Output of a DFT surrogate for known or invented materials:

## Na2Mg2NiH8 (space group Pbam, no. 55)
ML-hybrid DFT (HSE06) results
ε_∞: 3.94

## interface between TaPd2 and Si(111)
ML-DFT (r2SCAN) results
interface energy E_int: -0.21 J/m2

## CaY4Sb4Te (space group P4/nmm)
ML-DFT (r2SCAN) results
shear modulus: 36.9 GPa

## interface between Pt3Ga and AlGaN2(000-1)
ML-r2SCAN with HSE06 band edges results
remark: this method failed a lab check
Φ_Bn: 2.46 eV